formula  space group  case  method  remark  defect formation enthalpy with the Fermi energy at midgap [eV]
SnCdF6  R-3, #148  europium replacing cadmium, in the growth limit that most favours this defect  ML-r2SCAN with HSE06 band edges  further charges may be stable  -0.30
Ag2BaGeSe4  I222, #23  silicon replacing germanium, in the growth limit that most favours this defect  ML-r2SCAN+rVV10 with HSE06 band edges  further charges may be stable  -0.14
GaHgAsS  R3m, #160  strontium replacing mercury, in the growth limit that most favours this defect  ML-r2SCAN with HSE06 band edges  further charges may be stable  1.64
Ga2GeTe  I-42d, #122  niobium replacing germanium, in the growth limit that most favours this defect  ML-r2SCAN with HSE06 band edges  further charges may be stable  2.82